Estimates for ideal, clean interfaces

Task: estimate the estimated r2SCAN+rVV10 result for orthorhombic SrSi₆N₈(100) with a cubic ZrN(100) overlayer (remark: this method failed a lab check: work of separation).
Answer: work of separation 2.63 J/m²

Task: estimate the estimated r2SCAN+rVV10 result for Pnma FeB(001) on P42/mnm GeO2(100) (remark: this method failed a lab check: work of separation).
Answer: work of separation 1.43 J/m²

Task: estimate the estimated r2SCAN+rVV10 result for fluorite CaF₂(110) with a HfO₂(010) [Pbca] overlayer.
Answer: work of separation 1.4 J/m²

Task: estimate the estimated r2SCAN+rVV10 result for Imm2 Cu2GeTe3(121) on I4/mcm Mo5Ge3(101).
Answer: work of separation 2.46 J/m²

Task: estimate the estimated r2SCAN+rVV10 result for cubic La(111) with a tetragonal CuAu(110) overlayer.
Answer: work of separation 2.83 J/m²

Task: estimate the estimated r2SCAN+rVV10 result for cubic YZn(111) with a bcc K(111) overlayer.
Answer: work of separation 0.87 J/m²

Q: What does estimated r2SCAN+rVV10 give for monoclinic Ga₂O₃(100) with a C15 PrMg₂(110) overlayer (remark: this method failed a lab check: work of separation)?
A: The work of separation is 1.47 J/m².

Task: estimate the estimated r2SCAN+rVV10 result for hexagonal MgB₂(101̄0) with a monoclinic Pt₆Si₅(001) overlayer.
Answer: work of separation 3.51 J/m²

Task: estimate the estimated r2SCAN+rVV10 result for Zn(0001) on a Ti₂N(110) substrate (remark: this method has passed no lab check, and failed one on pairs that react).
Answer: work of separation 2.77 J/m²

Q: What does estimated r2SCAN+rVV10 give for monoclinic HfO₂(111) with an orthorhombic LaRh(010) overlayer (remark: this method failed a lab check: work of separation)?
A: The work of separation is 1.17 J/m².

Q: What does estimated r2SCAN+rVV10 give for bcc Ta(110) with a tetragonal Nb₄O₅(101) overlayer?
A: The work of separation is 3.3 J/m².

Task: estimate the estimated r2SCAN+rVV10 result for Pm-3m MgAg(111) on R-3m RbLuS2(0001) (remark: this method failed a lab check: work of separation).
Answer: work of separation 0.33 J/m²

Q: What does estimated r2SCAN+rVV10 give for Fm-3m ZrN(100) on P42/mnm IrO2(100)?
A: The work of separation is 3.95 J/m².

Task: estimate the estimated r2SCAN+rVV10 result for trigonal Sm₂O₂S(0001) with a monoclinic Zn₂V₂O₇(110) overlayer.
Answer: work of separation 1.24 J/m²

Q: What does estimated r2SCAN+rVV10 give for cubic CdSe(110) with a tetragonal CuAl₂(211) overlayer (remark: this method failed a lab check: work of separation)?
A: The work of separation is 0.9 J/m².

Task: estimate the estimated r2SCAN+rVV10 result for hexagonal PbI₂(0001) with a trigonal Sc₂C(011̄1) overlayer (remark: this method failed a lab check: work of separation).
Answer: work of separation 1 J/m²

Q: What does estimated r2SCAN+rVV10 give for orthorhombic AlTaO₄(010) with a rock-salt NdS(100) overlayer (remark: this method failed a lab check: work of separation)?
A: The work of separation is 1.09 J/m².

Task: estimate the estimated r2SCAN+rVV10 result for rhombohedral ZnSnF₆(011̄2) with a monoclinic TaSe₃(001) overlayer (remark: this method failed a lab check: work of separation).
Answer: work of separation 0.23 J/m²

Task: estimate the estimated r2SCAN+rVV10 result for orthorhombic Mo₂C(101) with a cubic DyH₂(111) overlayer.
Answer: work of separation 2.94 J/m²

Task: estimate the estimated r2SCAN+rVV10 result for GaSe(0001) [P6₃/mmc] with an orthorhombic Bi₂GeO₅(100) overlayer.
Answer: work of separation 0.25 J/m²

Q: What does estimated r2SCAN+rVV10 give for tetragonal CaO₂(001) with a tetragonal YB₄(001) overlayer (remark: this method failed a lab check: work of separation)?
A: The work of separation is 6.1 J/m².

Task: estimate the estimated r2SCAN+rVV10 result for Sr(111) on a BeAl₂O₄(100) substrate (remark: this method failed a lab check: a work of adhesion's change between two substrates).
Answer: work of separation 1.85 J/m²

Q: What does estimated r2SCAN+rVV10 give for orthorhombic W₂C(010) with a tetragonal Ta₂B(101) overlayer?
A: The work of separation is 5.25 J/m².

Q: What does estimated r2SCAN+rVV10 give for Fddd Ag2SO4(011) on F-43m BAs(110)?
A: The work of separation is 1.11 J/m².